Surrogate-model predictions for real and hypothetical materials (not first-principles results):

When monoclinic Y₃USiW₄C₅ (102̄) (P2/m, monoclinic) is calculated with ML-RPBE, the ΔE_C (RPBE) is 1.5 eV.

When H19C27N5O3 (F222) is calculated with ML-r2SCAN+rVV10, the CBM effective mass is 6 mₑ.

We ran ML-r2SCAN+rVV10 on the (As_Sb + Sb_As) defect complex in cubic ordered AlSb₀.₁₂₅As₀.₈₇₅ (F4̄3m, cubic) (charge: 0) and found that its formation energy of a close antisite pair is -0.3 eV.

We ran ML-r²SCAN on rhombohedral Y₂Pd₆P (101̄1) (R3̄m, rhombohedral) and found that its surface energy σ is 1.4 J m-2.

When an Au-on-Rb antisite defect in monoclinic ordered Rb₀.₅K₁.₅AuAs (Pm, monoclinic) is calculated with ML-DD-RSH-CAM (remark: further charges may be stable), the trap level E_t − E_v (0/-) is 1.5 eV.

When the (100) surface of Sr2PdSnO6 (P21/c) is calculated with ML-r2SCAN+rVV10, the surface energy σ is 1.6 J m-2.

We ran ML-r²SCAN on hexagonal NaSbSe₂ (101̄2) (P6₃/mmc, hexagonal) and found that its surface energy σ is 0.3 J m-2.

We ran ML-r²SCAN on the (01-18) surface of Zn2CuIn2 (R-3m) and found that its surface energy σ is 0.6 J m-2.